Estimates for ideal, clean interfaces

ML-r2SCAN+rVV10 run on Pm-3m CoAl(110) on P42/mnm TiO2(100) (remark: this method failed a lab check: work of separation) finished: work of separation = 1.3 J m-2
ML-r2SCAN+rVV10 run on bcc W (110) on trigonal CaI2 (0001) (remark: this method failed a lab check: work of separation) finished: work of separation = 0.3 J m-2
ML-r2SCAN+rVV10 run on β-WP2 (010) on monoclinic As2Te3 (100) (remark: this method failed a lab check: work of separation) finished: work of separation = 0.4 J m-2
ML-r2SCAN+rVV10 run on Fd-3m ScNi2(110) on R-3m BaSiF6(10-10) (remark: this method failed a lab check: work of separation) finished: work of separation = 0.8 J m-2
ML-r2SCAN+rVV10 run on I-43d Cu15Si4(110) on R-3m CsICl2(11-20) (remark: this method failed a lab check: work of separation) finished: work of separation = 1.4 J m-2
ML-r2SCAN+rVV10 run on interface between Pd (001) and Sr-terminated SrZrO3 (010) (remark: this method failed a lab check: a work of adhesion's change between two substrates) finished: work of separation = 1.3 J m-2
ML-r2SCAN+rVV10 run on bcc Ta (100) on half-Heusler LiAlGe (110) (remark: this method failed a lab check: work of separation) finished: work of separation = 3 J m-2
ML-r2SCAN+rVV10 run on marcasite-type CuSe2 (101) on trigonal Ag2F (01-11) finished: work of separation = 0.9 J m-2
ML-r2SCAN+rVV10 run on bcc Nb (100) on hexagonal BaNiO3 (11-20) (remark: this method failed a lab check: work of separation) finished: work of separation = 4.9 J m-2
ML-r2SCAN+rVV10 run on hcp Tl (0001) on hexagonal Mg (0001) finished: work of separation = 1.1 J m-2
ML-r2SCAN+rVV10 run on C40 NbGe2 (10-10) on hexagonal Zr5Si3 (10-10) finished: work of separation = 3.5 J m-2
ML-r2SCAN+rVV10 run on Fd-3m LaPt2(111) on P-3m1 Hf2N2S(0001) (remark: this method failed a lab check: work of separation) finished: work of separation = 2.1 J m-2
ML-r2SCAN+rVV10 run on fcc Au (110) on α-BaCu2S2 (100) (remark: this method failed a lab check: work of separation) finished: work of separation = 1.8 J m-2
ML-r2SCAN+rVV10 run on orthorhombic Ag3Sn (100) on tetragonal CaMoO4 (101) (remark: this method failed a lab check: work of separation) finished: work of separation = 0.5 J m-2
ML-r2SCAN+rVV10 run on antiperovskite Ti3InN (100) on cubic TaN (100) finished: work of separation = 2.9 J m-2
ML-r2SCAN+rVV10 run on cubic LaSe (100) on zinc-blende AlSb (100) (remark: this method failed a lab check: work of separation) finished: work of separation = 1.3 J m-2
ML-r2SCAN+rVV10 run on Fdd2 PdF4(010) on Cmc21 Si2N2O(110) finished: work of separation = 2.5 J m-2
ML-r2SCAN+rVV10 run on hexagonal Mg (10-10) on fcc Pt (111) finished: work of separation = 3.7 J m-2
ML-r2SCAN+rVV10 run on hexagonal Mg (10-10) on rhombohedral NaHoS2 (10-14) (remark: this method failed a lab check: work of separation) finished: work of separation = 0.7 J m-2
ML-r2SCAN+rVV10 run on tetragonal SrGa4 (103) on orthorhombic VB (111) finished: work of separation = 2.4 J m-2
ML-r2SCAN+rVV10 run on α-Pa (110) on monoclinic Pd7Se2 (001) finished: work of separation = 4.3 J m-2
ML-r2SCAN+rVV10 run on tetragonal Ta2Si (112) on cubic BaNbO3 (111) finished: work of separation = 3.1 J m-2
ML-r2SCAN+rVV10 run on tetragonal Mo5Si3 (110) on L10 NbIr (101) finished: work of separation = 4.4 J m-2
ML-r2SCAN+rVV10 run on CsCl-type LiTl (100) on orthorhombic Ca2Si (001) (remark: this method failed a lab check: work of separation) finished: work of separation = 1.1 J m-2